A fitted model's guesses (not simulated directly).

ML-PBEsol gives Sc₃Ir₄Al (P4/mmm, tetragonal) a shear modulus μ of 95 GPa.

ML-r2SCAN+rVV10 predicts that Pb2TiO6 (P2/c) has a shear modulus μ of 60 GPa.

ML-r2SCAN predicts that GdMnAl4 (Cmcm) has a shear modulus μ of 56 GPa.

ML-r2SCAN predicts that Mn₉Al₃Cr₁₇Sn₃ (Fm3̄m, cubic) has a shear modulus μ of 69 GPa.

ML-r2SCAN gives Mn2Al4SnRu3 (P21/c) a shear modulus μ of 79 GPa.

ML-r2SCAN+U+rVV10 predicts that C₂H₆MnO₆ (P2₁/c, monoclinic) has a shear modulus μ of 11.9 GPa.

ML-r2SCAN predicts that Ni₃Si (Cmcm, orthorhombic) has a shear modulus μ of 80 GPa.

ML-r2SCAN+rVV10 gives AuInMoS₄ (Pca2₁, orthorhombic) a shear modulus μ of 19.9 GPa.

ML-r2SCAN+rVV10 predicts that SnSi4H2Br (C2/m) has a shear modulus μ of 16.4 GPa.

ML-r2SCAN gives Ag3Sc(PO4)2 (C2/m) a shear modulus μ of 27.0 GPa.

ML-r2SCAN gives Mg3WO6 (R-3) a shear modulus μ of 73 GPa.

ML-r2SCAN gives Zn₄SnS₆ (C222, orthorhombic) a shear modulus μ of 29.3 GPa.